Estimated by a model fitted to DFT

{"formula": "tetragonal CuAl2 (101) on a rhombohedral Sr2NBr (10-14) substrate", "xc": "surrogate r2SCAN+rVV10", "remark": "this method failed a lab check: work of separation", "work of separation [J/m²]": 1.34}
{"formula": "tetragonal Nb5Te4 (110) on a hexagonal VB2 (10-12) substrate", "xc": "surrogate r2SCAN+rVV10", "work of separation [J/m²]": 1.9}
{"formula": "cubic SrTiO3 (110) on a monoclinic HfSe3 (101) substrate", "xc": "surrogate r2SCAN+rVV10", "work of separation [J/m²]": 0.4}
{"formula": "Sc (0001) coating on CdF2 (111) (fluorite structure)", "xc": "surrogate r2SCAN+rVV10", "remark": "this method failed a lab check: a work of adhesion's change between two substrates", "work of separation [J/m²]": 3.75}
{"formula": "cubic KCl (100) on a hexagonal BaNiO3 (11-20) substrate", "xc": "surrogate r2SCAN+rVV10", "work of separation [J/m²]": 0.59}
{"formula": "cubic GaAs (110) on a SiO2 (100) [P41212] substrate", "xc": "surrogate r2SCAN+rVV10", "work of separation [J/m²]": 1.43}
{"formula": "CuZn (110) coating on RuO2 (110) (rutile structure)", "xc": "surrogate r2SCAN+rVV10", "remark": "this method has passed no lab check, and failed one on pairs that react", "work of separation [J/m²]": 2.01}
{"formula": "hexagonal LaGa2 (0001) on a tetragonal CaWO4 (001) substrate", "xc": "surrogate r2SCAN+rVV10", "remark": "this method failed a lab check: work of separation", "work of separation [J/m²]": 1.4}
{"formula": "cubic TiRu (110) on a cubic C (111) substrate", "xc": "surrogate r2SCAN+rVV10", "remark": "this method failed a lab check: work of separation", "work of separation [J/m²]": 6.01}
{"formula": "cubic LaNi2 (110) on a hexagonal MoC (10-10) substrate", "xc": "surrogate r2SCAN+rVV10", "work of separation [J/m²]": 4.1}
{"formula": "cubic HfIr3 (111) on a tetragonal FePt (101) substrate", "xc": "surrogate r2SCAN+rVV10", "work of separation [J/m²]": 4.87}
{"formula": "Ce (111) coating on Pd-ended PdCoO2 (0001) (delafossite structure)", "xc": "surrogate r2SCAN+rVV10", "remark": "this method has passed no lab check, and failed one on pairs that react", "work of separation [J/m²]": 4.84}